Output of a DFT surrogate for materials that may not exist

The (110) surface of CaHf3N [Pm-3m] was studied in ML-r2SCAN meta-GGA, where its surface energy σ equals 1.62 J/m2.
Within ML-r2SCAN meta-GGA, orthorhombic Sc₄TiGa₃ [Pmm2] is found to have a ΔHf of -0.52 eV/atom.
a film of yttrium tetraboride (001) (P4/mbm) on InSiTe₃(0001) (P-31m) was studied in ML-r²SCAN+rVV10 (remark: this method failed a lab check), where its work of separation equals 1.77 J/m2.
Within ML-r²SCAN with HSE06's shift, HfAlGeOx glass (Hf:Al:Ge = 67:23:10) (remark: a learned potential made the glass; this method failed a lab check) is found to have an estimated band gap energy by the Tauc method of 5.45 eV.
Within ML-r2SCAN meta-GGA, trigonal NaCdIrF₆ [P-31c] (remark: without LO-TO splitting) is found to have an ω_max(Γ) of 548 cm-1.
Within ML-r2SCAN meta-GGA, tetragonal Mn₂Fe₅Al (113) [P4/mmm] is found to have a surface energy σ of 2.22 J/m2.
triclinic ordered Ga₂.₅Al₁.₅F₁₁ (010) [P1] (from the bulk band edges) was studied in ML-HSE06 hybrid DFT, where its ionization potential equals 9.87 eV.
a film of ThNi₂(10-10) (P6/mmm) on HfW₂(111) (Fd-3m), lattice match 2 was studied in ML-r²SCAN+rVV10 (remark: this method failed a lab check), where its work of separation equals 6.03 J/m2.
NiTa3 [P2/m] was studied in ML-r2SCAN meta-GGA, where its intraband plasma frequency equals 4.07 eV.
Within ML-HSE06 hybrid DFT, orthorhombic BaCu₂ZrS₄ (100) [I222] (from the bulk band edges) is found to have an ionization potential of 5.50 eV.
Within ML-r2SCAN meta-GGA, cubic Ti₄Mo₃Sc [Im-3m] is found to have a shear modulus μ of 23.4 GPa.
SiB2O5 [C2221] was studied in ML-r²SCAN+U (remark: without LO-TO splitting), where its ω_max(Γ) equals 1455 cm-1.
monoclinic Nb₂BiS₄ (001) [C2/m] was studied in ML-r²SCAN+rVV10, where its surface energy σ equals 0.32 J/m2.
Within ML-r2SCAN meta-GGA, hexagonal Hf₅C₆ (10-12) [P6₃/mcm] is found to have a work function φ of 3.59 eV.
RbCoF3 [Pm-3m] was studied in ML-r²SCAN+U (remark: without LO-TO splitting), where its ω_max(Γ) equals 390 cm-1.
Within ML-r²SCAN+rVV10, amorphous C66Si21H13 at 2.512 g/cm³ (remark: a learned potential made the glass) is found to have a ΔEf of 0.40 eV/atom.